| formula | symmetry | case | theory | remark | result |
|---|---|---|---|---|---|
| CrCo3Si8P12 | P1 | - | ML-HSE06 | - | estimated E_gap 0.43 eV |
| monolayer Bi2Te3 on HfSiS | - | - | ML-r2SCAN+rVV10 with HSE06 band edges | this method failed a lab check | Ec − EF at the interface -0.31 eV |
| Rh3In2Sn2 | Immm | - | ML-r²SCAN | - | formation energy -0.43 eV/atom |
| film of La2O3(0001) (P-3m1) on SrSi6N8(100) (Imm2) | - | - | ML-r2SCAN+rVV10 with HSE06 band edges | - | hole barrier from La2O3 into SrSi6N8 -0.95 eV |
| W2RhPt4Ag | P4mm | - | ML-r²SCAN | - | shear modulus G 104 GPa |
| Sr6GdFeSb2O14 | I4mm | - | ML-GW (G0W0 from HSE06) | - | estimated E_gap 4.25 eV |
| MgRh3Si7 | R-3c | - | ML-r²SCAN | - | bulk elastic modulus 160 GPa |
| MgZrN2 | R-3m | - | ML-GGA-PBEsol | - | shear modulus G 130 GPa |
| copper tungsten sulfide | I-42m | Cl_{S} center, at the defect's most favorable μ limit | ML-r2SCAN+rVV10 with HSE06 band edges | further charges may be stable | defect formation energy at mid-gap 1.44 eV |
| HoCr2 | Cmcm | - | ML-PBEsol + SOC | - | intrinsic resistivity at 300 K 113 μΩ cm |
| Mo2GaC(0001) (P63/mmc) on a CdCN2(01-12) (R-3m) substrate | - | - | ML-r2SCAN+rVV10 | this method failed a lab check | ideal work of separation (W_sep) 2.23 J/m^2 |
| CaTaNbO6 (10-1) surface | Cm | - | ML-RPBE | - | nitrogen adsorption energy calculated with the RPBE functional 2.26 eV |
| Ni | Fm-3m | dilute La solute | ML-r²SCAN | - | enthalpy of dissolution of the solute from its elemental form 2.21 eV |
| CsCN3O6 | P21/c | - | ML-HSE06 | - | estimated E_gap 4.52 eV |
| film of ThO2(111) (Fm-3m) on BaSnO3(100) (Pm-3m) | - | - | ML-r2SCAN+rVV10 with HSE06 band edges | - | hole barrier from ThO2 into BaSnO3 -0.01 eV |
| amorphous Ga0.6Ti0.4O1.46N0.16 on monolayer WSe2 | - | - | ML-r2SCAN with hybrid band edges | a learned potential made the glass; this method failed a lab check | electron barrier from WSe2 into Ga0.6Ti0.4O1.46N0.16 0.23 eV |
| stack of two Ag2BrF(H2O) monolayers | - | - | ML-r2SCAN+rVV10 | this method failed a lab check | work of adhesion (Wad) 0.571 J/m^2 |
| In0.5Ga0.5As0.1875P0.8125/In0.125Ga0.875As heterojunction, coherently strained to (001)-oriented GaAs | - | - | ML-HSE06 + SOC | this method failed a lab check | electron barrier from In0.5Ga0.5As0.1875P0.8125 into In0.125Ga0.875As -0.22 eV |
| Zn0.8125Mg0.1875Se/Hg0.3125Zn0.6875S heterojunction, coherently strained to (001)-oriented Si0.5Ge0.5 | - | - | ML-HSE06 + SOC | this method failed a lab check | electron barrier from Zn0.8125Mg0.1875Se into Hg0.3125Zn0.6875S -0.66 eV |
| V3Co2Si | Fd-3m | - | ML-r²SCAN | - | estimated E_gap 0.00 eV |
| Cs2SnP2O6 | P-3m1 | - | ML-r²SCAN | without LO-TO splitting | highest optical phonon frequency at Γ 1083 cm^-1 |
| Ni(111) on a LiGaO2(010) substrate | - | - | ML-r2SCAN+rVV10 with HSE06 band edges | - | Ec − EF at the interface 1.68 eV |
| C18H24O2 | P-1 | (101) surface, from the bulk band edges | ML-r²SCAN | - | valence band maximum below the vacuum level 5.46 eV |
| InAs/In0.25Al0.75As0.75Sb0.25 heterojunction, coherently strained to (110)-oriented GaSb | - | - | ML-HSE06 + SOC | this method failed a lab check | electron barrier from InAs into In0.25Al0.75As0.75Sb0.25 0.82 eV |
| stack of two MnS2 monolayers | - | - | ML-r2SCAN+rVV10 | this method failed a lab check | work of adhesion (Wad) 0.301 J/m^2 |
| crystalline Ti3Au–ZrO2 interface, with 7 O/nm² at the interface | - | - | ML-r²SCAN | a learned potential made the glass; this method failed a lab check | EWF 3.67 eV |
| Ti3Mn4O13 | P-3 | - | ML-r²SCAN | without LO-TO splitting | highest optical phonon frequency at Γ 769 cm^-1 |
| Ga8CrV7O24 | P-3m1 | - | ML-r2SCAN+U | without LO-TO splitting | highest optical phonon frequency at Γ 750 cm^-1 |
| NaInTe2 | I4/mcm | - | ML-r2SCAN and r2SCAN+rVV10 | - | static relative permittivity 18.3 |
| CsKZrTe3 | C2/m | - | ML-r2SCAN+rVV10 | - | formation energy -1.22 eV/atom |
| Sc9Bi5O5 | P4/n | - | ML-GGA-PBEsol | - | estimated E_gap 0.00 eV |
| Ba2ZnSb2 | Ibam | Cr_{Zn} center | ML-HSE06 | further charges may be stable | (0/-1) level relative to the valence band maximum 0.41 eV |